| crystal | symmetry | system | theory | remark | result |
|---|---|---|---|---|---|
| melt-quenched amorphous germanium-arsenic-antimony-tellurium-selenium (24 at.% Ge, 9 at.% As, 22 at.% Sb, 35 at.% Te and 10 at.% Se) | - | - | ML-HSE06 | a learned potential made the glass | estimated band gap E_g excluding band-tail states 1.30 eV |
| Ac3SnI3 | I4_132, cubic | - | ML-r2SCAN+rVV10 | - | estimated energy band gap 0.00 eV |
| crystalline Zr3MoN4 on amorphous ZrO2 with 4.5 O/nm² between them | - | - | ML-r2SCAN | a learned potential made the glass | W_sep (unrelaxed) 5.34 J m⁻² |
| Ag3VS4 | Ama2 | S vacancy | ML-HSE06 | further charges may be stable | transition level ε(1-/0) measured from the VBM 1.39 eV |
| La6OsCl10 | Pc, monoclinic | - | ML-r2SCAN+rVV10 | - | electron effective mass 6.1 m_e |
| ordered Mg0.5Hg0.5As2 | C2, monoclinic | Si substituting for Hg, at the allowed chemical potentials that minimize its formation energy | ML-r2SCAN with HSE06 band edges | further charges may be stable | formation energy ΔE_f with the Fermi level at the center of the bandgap 1.08 eV |
| Mn8Pd3Pt9 | R-3m, rhombohedral | - | ML-r2SCAN | - | Drude plasma energy ħΩ_p 3.08 eV |
| Ca4UNb2N8 | Cmcm, orthorhombic | temperature: 300 K | ML-r2SCAN | - | isotopically pure lattice thermal conductivity 6.3 W m⁻¹ K⁻¹ |
| VTc2Sb | Fm-3m, cubic | - | ML-r2SCAN+rVV10 | - | rigidity modulus 112 GPa |
| MgZn2Pd3F18 | R-3 | - | ML-r2SCAN | without LO-TO splitting | highest Γ-point phonon frequency 625 cm⁻¹ |
| BiCuOU | P4/nmm, tetragonal | - | ML-HSE06 | - | estimated energy band gap 0.00 eV |
| ScAl3 on BeTe(110) | - | - | ML-r2SCAN | - | interfacial energy per unit area (γ_int) 0.53 J m⁻² |